Output of a DFT surrogate for known or invented materials:

[ML-r2SCAN+rVV10] amorphous silicon strontium aluminum oxynitride (Sr/(Si+Sr+Al) = 0.3, Al/(Si+Sr+Al) = 0.19, N/(N+O) = 0.09) (remark: a learned potential made the glass): Young's modulus = 76 GPa
[ML-r2SCAN+rVV10] a-Sb₀.₆₁Te₀.₁₈As₀.₁₂P₀.₀₉ (remark: a learned potential made the glass): Young's modulus = 29.6 GPa
[ML-r2SCAN+rVV10] amorphous Ge24Sb26Te44Se6 (remark: a learned potential made the glass): Young's modulus = 24.5 GPa
[ML-r2SCAN+rVV10] a-Si₀.₅₃Ta₀.₂₆Sr₀.₂₁O₁.₉₂ (remark: a learned potential made the glass): Young's modulus = 66 GPa
[ML-r2SCAN+rVV10] a-La₀.₄₃Hf₀.₃Al₀.₂₇O₁.₆₅ (remark: a learned potential made the glass): Young's modulus = 104 GPa
[ML-r2SCAN+rVV10] amorphous Si41Y26Al17Ba16 oxide (remark: a learned potential made the glass): Young's modulus = 77 GPa
[ML-r2SCAN+rVV10] a-Si₀.₈₃Fe₀.₁₇ (density 2.432 g/cm³) (remark: a learned potential made the glass): Young's modulus = 137 GPa
[ML-r2SCAN+rVV10] a-Zr₀.₆₃Al₀.₂₆Hf₀.₁₁O₁.₈₇ (remark: a learned potential made the glass): Young's modulus = 145 GPa
[ML-r2SCAN+rVV10] a-Se₀.₇N₀.₁₆H₀.₁₄ (density 2.310 g/cm³) (remark: a learned potential made the glass): Young's modulus = 26.7 GPa
[ML-r2SCAN+rVV10] amorphous Si75S15Se10 (remark: a learned potential made the glass): Young's modulus = 66 GPa
[ML-r2SCAN+rVV10] a-As₀.₄₉Te₀.₃₅S₀.₁₆ (remark: a learned potential made the glass): Young's modulus = 19.4 GPa
[ML-r2SCAN+rVV10] a-S₀.₅₄Si₀.₃₆Ge₀.₁ (remark: a learned potential made the glass): Young's modulus = 22.8 GPa
[ML-r2SCAN+rVV10] a-Pb₀.₇₂Sc₀.₂₈O₁.₁₄ (remark: a learned potential made the glass): Young's modulus = 41.0 GPa
[ML-r2SCAN+rVV10] amorphous Zn77Ag23 oxide (remark: a learned potential made the glass): Young's modulus = 77 GPa
[ML-r2SCAN+rVV10] amorphous Sn62In32Ge6 oxide (remark: a learned potential made the glass): Young's modulus = 119 GPa
[ML-r2SCAN+rVV10] amorphous Si39Ti39In22 oxide (remark: a learned potential made the glass): Young's modulus = 87 GPa
[ML-r2SCAN+rVV10] amorphous Sn37Hf36In27 oxide (remark: a learned potential made the glass): Young's modulus = 128 GPa
[ML-r2SCAN+rVV10] amorphous silicon calcium tantalum oxynitride (Ca/(Si+Ca+Ta) = 0.15, Ta/(Si+Ca+Ta) = 0.13, N/(N+O) = 0.59) (remark: a learned potential made the glass): Young's modulus = 143 GPa
[ML-r2SCAN+rVV10] amorphous Se67Hf33 oxide (remark: a learned potential made the glass): Young's modulus = 53 GPa
[ML-r2SCAN+rVV10] amorphous Sr93Nb7 oxide (remark: a learned potential made the glass): Young's modulus = 52.3 GPa
[ML-r2SCAN+rVV10] a-S₀.₅₃Se₀.₂₅Ge₀.₂₂ (remark: a learned potential made the glass): Young's modulus = 11.8 GPa
[ML-r2SCAN+rVV10] a-W₀.₅₃Si₀.₃₇Ge₀.₁O₂.₅₃ (remark: a learned potential made the glass): Young's modulus = 41.3 GPa
[ML-r2SCAN+rVV10] a-In₀.₅₅Mg₀.₂₆Ga₀.₁₉O₁.₃₇ (remark: a learned potential made the glass): Young's modulus = 113 GPa
[ML-r2SCAN+rVV10] a-Ta₀.₆Hf₀.₂₉Zn₀.₀₇Nb₀.₀₄O₂.₂₅ (remark: a learned potential made the glass): Young's modulus = 105 GPa